Estimated by a model fitted to DFT

formula  theory  remark  W_sep [J m-2]
Fm-3m Pd(111)/R-3m CuInO2(11-20) stack  estimated r2SCAN+rVV10  this method failed a lab check: work of separation  1.9
Pnma BaCu2Se2(001)/I41/amd YPO4(110) stack  estimated r2SCAN+rVV10  -  0.6
Fm-3m YH2(111) on P-43m Cu3VS4(110)  estimated r2SCAN+rVV10  this method failed a lab check: work of separation  1.1
R-3m Bi(0001) on R-3m SnSb2Te4(0001)  estimated r2SCAN+rVV10  this method failed a lab check: work of separation  0.4
Pm-3m VTc(110)/Pm-3m BaNbO3(110) stack  estimated r2SCAN+rVV10  -  2.3
Pm-3m VRh3(100)/Fm-3m LaBi(100) stack  estimated r2SCAN+rVV10  -  2.4
P63/mmc GaSe(0001)/P63/m Si3N4(0001) stack  estimated r2SCAN+rVV10  -  0.4
Fm-3m Ag(111)/Pm-3m YMg(100) stack  estimated r2SCAN+rVV10  -  2.2
Imm2 Cu2GeTe3(010) on P-3m1 TiSe2(0001)  estimated r2SCAN+rVV10  -  0.3
P-6m2 ZrTe(11-20)/Pnnm OsSb2(010) stack  estimated r2SCAN+rVV10  this method failed a lab check: work of separation  1.4
R-3m Sr2NBr(10-14)/Fm-3m K2Te(110) stack  estimated r2SCAN+rVV10  -  0.4
P63/mmc Ti2GaC(0001)/P2/c ScNbO4(010) stack  estimated r2SCAN+rVV10  this method failed a lab check: work of separation  2.8
P6/mmm HfB2(0001)/Fm-3m AcH2(111) stack  estimated r2SCAN+rVV10  -  2.6
P-62m SrP(10-10) on F-43m LiAlGe(110)  estimated r2SCAN+rVV10  -  1.2
P-6m2 NbN(10-10) on P21/m TaS3(10-1)  estimated r2SCAN+rVV10  -  0.4
F-43m AgI(110)/R-3m CuRhO2(10-14) stack  estimated r2SCAN+rVV10  -  0.8
P4/mmm MnPt(101)/Fm-3m CrN(100) stack  estimated r2SCAN+rVV10  this method failed a lab check: work of separation  2.4
P213 PtAl(111)/I4/mmm WSi2(110) stack  estimated r2SCAN+rVV10  -  3.4
Fm-3m Co2MnSn(110) on P6/mmm NbB2(10-11)  estimated r2SCAN+rVV10  -  3.5
Cmcm ScSi(010)/Pnma PdGe(101) stack  estimated r2SCAN+rVV10  -  2.3
CuAu(101)/corundum-type Ga2O3(11−20)  estimated r2SCAN+rVV10  this method failed a lab check: a work of adhesion's change between two substrates  1.3
Im-3m K(100)/P6/mmm ScB2(0001) stack  estimated r2SCAN+rVV10  -  1.7
I4/mcm CuAl2(110)/Fm-3m PbSe(110) stack  estimated r2SCAN+rVV10  this method failed a lab check: work of separation  1
Pbcn W2C(101)/P63/mmc Tl(10-11) stack  estimated r2SCAN+rVV10  -  2.2
R-3m PdCoO2(01-15)/P42/mnm TaO2(110) stack  estimated r2SCAN+rVV10  -  2.6
Fm-3m SrSe(100)/P63/mmc WSe2(0001) stack  estimated r2SCAN+rVV10  -  0.3
P6222 NbGe2(10-10)/P63/mmc MoSe2(0001) stack  estimated r2SCAN+rVV10  this method failed a lab check: work of separation  0.8
Pm-3m Pd3Sn(111)/P6/mmm NbB2(0001) stack  estimated r2SCAN+rVV10  -  4.2
I-43m Ca4Al6O13(100) on Fm-3m SrSe(100)  estimated r2SCAN+rVV10  -  0.9
P4/mmm BaNb4O6(100)/P63/mmc RhTe(10-10) stack  estimated r2SCAN+rVV10  -  1.4
Pt(111)/NbO(110)  estimated r2SCAN+rVV10  this method has passed no lab check, and failed one on pairs that react  3.9
P-62m Pd2Si(11-21)/P63/mmc MoS2(0001) stack  estimated r2SCAN+rVV10  this method failed a lab check: work of separation  0.7